A fitted model's guesses for known or invented materials (not calculations).

ML-r²SCAN gives Ta3Si9Mo15PdC3 (C2/m, monoclinic) a Debye characteristic temperature of 511 K.
ML-r2SCAN+rVV10 gives intermetallic La4ZnIn (P4/mmm, tetragonal) a Debye characteristic temperature of 194 K.
ML-r²SCAN gives Hf10In6Se7O16 (C2/m) a Debye characteristic temperature of 234 K.
ML-r²SCAN gives lanthanum yttrium sulfide (LaY3S6) (P2_1/m, monoclinic) a Debye characteristic temperature of 340 K.
ML-r2SCAN+rVV10 gives Cu3Cd(OH)6Cl2 (P-3m1, trigonal) a Debye characteristic temperature of 370 K.
ML-r²SCAN predicts that La2Rh4GeSi3 (P-4m2, tetragonal) has a Debye characteristic temperature of 345 K.
ML-r²SCAN gives HfCo2SiSn (I4mm, tetragonal) a Debye characteristic temperature of 364 K.
ML-r²SCAN gives LiLa2HfS5 (Cmc21) a Debye characteristic temperature of 316 K.
ML-r2SCAN+rVV10 predicts that Ge2O3(SeO4) (Pmn2_1, orthorhombic) has a Debye characteristic temperature of 276 K.
ML-r²SCAN gives europium thallium bismuth fluoride (EuTlBi2F11) (I4cm, tetragonal) a Debye characteristic temperature of 221 K.
ML-r²SCAN predicts that Pd7Cu4Ag (Cmc21) has a Debye characteristic temperature of 292 K.
ML-r2SCAN+U predicts that potassium manganese oxide (K2MnO4) (Pnma, orthorhombic) has a Debye characteristic temperature of 303 K.